These calculated values have been blurred a little, so none is exact.

The barrier height for holes going from Nb2O5 to MgTi2O5 for monoclinic Nb2O5(100) on an orthorhombic MgTi2O5(001) substrate, according to approximate r2SCAN+rVV10 with HSE06 band edges, is about -0.23 eV.
For a system consisting of a HfSSe/CdI2 van der Waals heterostructure, the approximate r2SCAN+rVV10 with HSE06 band edges barrier height for electrons going from CdI2 to HfSSe is about -1.13 eV.
Approximate r2SCAN+rVV10 with HSE06 band edges | PtSe2 on In2Se3-tet | barrier height for electrons going from In2Se3-tet to PtSe2 | about -0.09 eV
If approximate HSE06 is used for Mg replacing Al adjacent to Y replacing Al in alpha-aluminium oxide, the resulting pair binding energy (neutral pair from neutral constituents, positive if bound) is 0.21 eV.
Using approximate r2SCAN (Ansatz, on a learned potential's structure, mesh ang: 32), we find that the segregation energy normalized by the number of defects for a Σ13(320) grain boundary in Mo (second structure) with C atoms at interstitial sites 1 and 2 is about -2.79 eV.
Turning to Al on Ga's site next to interstitial H in InGaZnO4 (P2/m, an ordered alloy), the approximate HSE06 pair binding energy (neutral pair from neutral constituents, positive if bound) amounts to about 0.32 eV.
Approximate HSE06 pair binding energy (neutral pair from neutral constituents, positive if bound) for C replacing O adjacent to F replacing O in α-quartz silicon(IV) oxide (remark: C_O–F_O(0) has rearranged away from the named sites; the host may rearrange around F_O(0)): 4.39 eV.
In approximate dielectric-dependent hybrid + spin-orbit coupling, the barrier height for holes going from β-Al1.25Ga0.75O3 to β-Al0.25Ga1.75O3 associated with β-Ga0.75Al1.25O3/β-Ga1.75Al0.25O3 on β-Al0.5Ga1.5O3(001) (remark: this method failed a lab check: barrier for holes) is -0.21 eV.
